Surrogate-model predictions

[ML-predicted r2SCAN+rVV10] trigonal GeO2(10-10) with a SrCl2(111) overlayer: work of separation = 1.1 J/m²
[ML-predicted r2SCAN+rVV10] ZrTe2(0001) with a La10Si8O3(10-10) overlayer: work of separation = 1.2 J/m²
[ML-predicted r2SCAN+rVV10] AgCl(100) with a ScPt3(100) overlayer (remark: this method failed a lab check: work of separation): work of separation = 1.8 J/m²
[ML-predicted r2SCAN+rVV10] ZnTe(111)A with a GaSb(111)B overlayer: work of separation = 1.6 J/m²